Machine-learning estimates for possibly hypothetical materials (not simulated directly)

tetragonal barium lanthanum beryllium silicide (BaLa3Be2Si2) (#107) / ML-r2SCAN+rVV10 / net magnetic moment: 0.046 μB/atom
monoclinic Ti-Mg-Pt compound TiMg3Pt (#12) / ML-r2SCAN+rVV10 / net magnetic moment: 0.001 μB/atom